Estimates for ideal, clean interfaces

Compound & Method & Remark & Work of separation [J/m²] \\
\hline
Fm-3m YN(100) on P-4m2 AlGaAs2(001) [zincblende (100)] & ML-estimated r2SCAN+rVV10 & - & 1.07 \\
P6/mmm VB2(10-12) on P63/mmc NiSb(10-11) & ML-estimated r2SCAN+rVV10 & - & 3.76 \\
tetragonal LaCuOSe (102) with a cubic ScAl$_{3}$ (110) overlayer & ML-estimated r2SCAN+rVV10 & this method failed a lab check: work of separation & 1.55 \\
I4/mcm Mo5Si3(110) on Pbcn Mo2C(010) & ML-estimated r2SCAN+rVV10 & - & 4.49 \\
cubic MgTe$_{2}$ (100) with a rhombohedral PtCoO$_{2}$ (0001) overlayer & ML-estimated r2SCAN+rVV10 & this method failed a lab check: work of separation & 3 \\
I4/mcm Nb5Si3(110) on Im-3m Ta(110) & ML-estimated r2SCAN+rVV10 & - & 4.33 \\
orthorhombic Sr$_{2}$Ta$_{2}$O$_{7}$ (010) with a trigonal Ag$_{2}$F (10$\bar{1}$0) overlayer & ML-estimated r2SCAN+rVV10 & this method failed a lab check: work of separation & 0.96 \\
tetragonal Cu$_{2}$ZnSnSe$_{4}$ (100) with a tetragonal BiOBr (001) overlayer & ML-estimated r2SCAN+rVV10 & - & 0.26 \\
tetragonal CuAl$_{2}$ (101) with a hexagonal Ho (10$\bar{1}$0) overlayer & ML-estimated r2SCAN+rVV10 & - & 2.94 \\
cubic MgAl$_{2}$O$_{4}$ (100) with a hexagonal Mg (10$\bar{1}$1) overlayer & ML-estimated r2SCAN+rVV10 & this method failed a lab check: work of separation & 1.87 \\
tetragonal NbIr (101) with a tetragonal Mo$_{5}$Ge$_{3}$ (110) overlayer & ML-estimated r2SCAN+rVV10 & - & 4.25 \\
hexagonal Hf (10$\bar{1}$1) with a cubic Li (111) overlayer & ML-estimated r2SCAN+rVV10 & - & 1.85 \\
InSe (0001) [P6$_{3}$/mmc] with an orthorhombic HfSi$_{2}$ (021) overlayer & ML-estimated r2SCAN+rVV10 & this method failed a lab check: work of separation & 0.29 \\
Pm-3n Nb3Sn(110) on P21/c As2Se3(010) & ML-estimated r2SCAN+rVV10 & this method failed a lab check: work of separation & 3.31 \\
cubic K$_{2}$O (111) with an orthorhombic NaMgF$_{3}$ (010) overlayer & ML-estimated r2SCAN+rVV10 & - & 0.68 \\
cubic Li$_{2}$Te (110) with a hexagonal Ta$_{2}$GaC (0001) overlayer & ML-estimated r2SCAN+rVV10 & this method failed a lab check: work of separation & 1.47 \\